MgY$_{2}$ in No. 141
functional: ML-r2SCAN+rVV10
bulk elastic modulus: 41.5 GPa